Surrogate-model predictions

Calculations on Pt3Ge2(100) [Pnma] with a NiSi(111) [Pnma] overlayer with estimated r2SCAN+rVV10 yield a work of separation of 3.5 J/m².
Calculations on Fm-3m MgS(100) on Pm-3m TlCl(110) with estimated r2SCAN+rVV10 yield a work of separation of 0.53 J/m².
Calculations on Pnma NiGe(001) on Fm-3m Rh(111) with estimated r2SCAN+rVV10 yield a work of separation of 3.53 J/m².
Calculations on Pnma HfSi(001) on I-42d CaGeN2(110) with estimated r2SCAN+rVV10 (remark: this method failed a lab check: work of separation) yield a work of separation of 2.23 J/m².
With estimated r2SCAN+rVV10, we obtain for a Cu3Au(111)/Sc-terminated ScB2(11−21) (aluminium diboride type) stack (remark: this method has passed no lab check, and failed one on pairs that react) a work of separation of 2.44 J/m².
With estimated r2SCAN+rVV10, we obtain for Bi(0001) [R-3m] with an Y2BiO2(001) [I4/mmm] overlayer a work of separation of 1.5 J/m².
With estimated r2SCAN+rVV10, we obtain for P63/mmc Ti2InN(0001) on R3m MoS2(0001) (remark: this method failed a lab check: work of separation) a work of separation of 2.94 J/m².
With estimated r2SCAN+rVV10, we obtain for ZrN(100) [Fm-3m] with a Nb2AlC(0001) [P63/mmc] overlayer a work of separation of 2.68 J/m².
With estimated r2SCAN+rVV10, we obtain for YbSi2(10-11) [P6/mmm] with an YH2(111) [Fm-3m] overlayer a work of separation of 1.41 J/m².
Calculations on P-3m1 NiTe2(0001) on F-43m ZnS(110) with estimated r2SCAN+rVV10 (remark: this method failed a lab check: work of separation) yield a work of separation of 0.27 J/m².
With estimated r2SCAN+rVV10, we obtain for MnPd(101) [P4/mmm] with a SrNbO3(101) [Pnma] overlayer a work of separation of 2.38 J/m².
With estimated r2SCAN+rVV10, we obtain for GaN(110) [F-43m] with an InGaO3(10-12) [P63/mmc] overlayer a work of separation of 2.39 J/m².
Calculations on R-3m PdCoO2(01-15) on P-6m2 NbN(10-10) with estimated r2SCAN+rVV10 yield a work of separation of 2.06 J/m².
Calculations on PbS(100) [Fm-3m] with a ScAl3(111) [Pm-3m] overlayer with estimated r2SCAN+rVV10 (remark: this method failed a lab check: work of separation) yield a work of separation of 1.23 J/m².
Calculations on P4/mmm CoPt(001) on P4/nmm BiOBr(001) with estimated r2SCAN+rVV10 (remark: this method failed a lab check: work of separation) yield a work of separation of 0.77 J/m².
Calculations on CaCl2(100) [Pnnm] with a Co2MnSn(100) [Fm-3m] overlayer with estimated r2SCAN+rVV10 (remark: this method failed a lab check: work of separation) yield a work of separation of 0.77 J/m².
With estimated r2SCAN+rVV10, we obtain for ZrSiS(001) [P4/nmm] with a CoB(210) [Pnma] overlayer a work of separation of 1.13 J/m².
With estimated r2SCAN+rVV10, we obtain for CaAg(111) [Cmcm] with a Pd(110) [Fm-3m] overlayer a work of separation of 3.4 J/m².
Calculations on P4/mmm MnPt(001) on P42/mnm MoO2(100) with estimated r2SCAN+rVV10 yield a work of separation of 2.34 J/m².
With estimated r2SCAN+rVV10, we obtain for NaHoS2(0001) [R-3m] with a NiAl(111) [Pm-3m] overlayer (remark: this method failed a lab check: work of separation) a work of separation of 1.14 J/m².
With estimated r2SCAN+rVV10, we obtain for Fm-3m Li2O(111) on F-43m GaAs(110) a work of separation of 0.3 J/m².
With estimated r2SCAN+rVV10, we obtain for BaMg2P2(0001) [P-3m1] with a Ga(001) [Cmce] overlayer (remark: this method failed a lab check: work of separation) a work of separation of 1.27 J/m².
With estimated r2SCAN+rVV10, we obtain for IrSb3(110) [Im-3] with a TmIn3(110) [Pm-3m] overlayer (remark: this method failed a lab check: work of separation) a work of separation of 2.13 J/m².
Calculations on P63/mmc BaAgSb(10-10) on Pnma YCuS2(100) with estimated r2SCAN+rVV10 yield a work of separation of 0.54 J/m².
Calculations on a Ga(010)/TiO2-terminated SrTiO3(001) (cubic perovskite type) stack with estimated r2SCAN+rVV10 (remark: this method failed a lab check: a work of adhesion's change between two substrates) yield a work of separation of 0.78 J/m².
Calculations on Ti3AlN(110) [Pm-3m] with an Ag2F(01-11) [P-3m1] overlayer with estimated r2SCAN+rVV10 yield a work of separation of 3.83 J/m².
Calculations on a Ca(001)/MoC(10−10) (tungsten carbide type) stack with estimated r2SCAN+rVV10 (remark: this method has passed no lab check, and failed one on pairs that react) yield a work of separation of 2.77 J/m².
With estimated r2SCAN+rVV10, we obtain for Pnnm PtGe2(110) on Amm2 BaTiO3(100) (remark: this method failed a lab check: work of separation) a work of separation of 0.92 J/m².
Calculations on DyH2(110) [Fm-3m] with an In(001) [I4/mmm] overlayer with estimated r2SCAN+rVV10 yield a work of separation of 1.26 J/m².
With estimated r2SCAN+rVV10, we obtain for Pm-3m TmIn3(100) on I222 Ag2BaSnS4(001) (remark: this method failed a lab check: work of separation) a work of separation of 1.19 J/m².
Calculations on P4/mmm MnPt(001) on I4/mmm Ba2SnO4(001) with estimated r2SCAN+rVV10 (remark: this method failed a lab check: work of separation) yield a work of separation of 1.11 J/m².
Calculations on Ca3PN(110) [Pm-3m] with a Rb2PtCl6(110) [Fm-3m] overlayer with estimated r2SCAN+rVV10 yield a work of separation of 1.4 J/m².